Estimates, from a fitted model

For each compound: ML-estimated band gap [eV]; ML-estimated bulk modulus [GPa]; ML-estimated enthalpy of formation from the elements [eV/atom]
NbTl2AgS4: 2.12, 24.6, -0.63
EuCdSnSe4: 1.93, 35.2, -1.06
MgCu1.85Tl0.15SnS4: 1.60, 65, -0.73
PrCuSeO (space group P4/nmm): 2.69, 85, -2.14
CsBa1.88Sr0.12Nb3O10 (space group P21/m): 3.32, 85, -3.04
K3InP2 (space group #15): 1.36, 22.2, -0.52
Li6EuCl8: 4.14, 31.4, -2.23
Si0.6Ge0.4C: 2.70, 215, -0.17
Cs3Mn2I7: 3.70, 11.4, -1.31
OI: 2.46, 14.6, -0.22
EuCdSiS4: 2.64, 46.4, -1.37
Sr3.9Ca0.1As2O: 1.54, 52, -1.79
Rb0.55Ag0.4InTe0.5S1.5 (space group I-42d): 1.91, 27.5, -0.78
AgBi(SbSe3)2: 0.73, 40.0, -0.23
Bi1.25Sb0.75Te1.19Se1.81: 0.20, 44.3, -0.22
Al4Ag2Te7: 2.27, 38.3, -0.51
Ru1.76Sb0.24YO4Cl: 0.86, 107, -1.96
Ba(LaSe2)2: 2.19, 55, -2.31
Gd4Ga0.8In0.2SbS9: 2.27, 65, -1.73
EuGa3S6N3Cl15: 2.87, 11.0, -0.82
K2Zr(PO4)2 (space group #14): 5.75, 49.8, -2.94
HfSe0.05Te0.95O5: 3.83, 144, -2.24
In2Ag2Ge7Te3Se9: 1.00, 38.5, -0.29
Ba2SmAl0.1In0.9Se5 (space group Cmc21): 2.26, 43.9, -1.85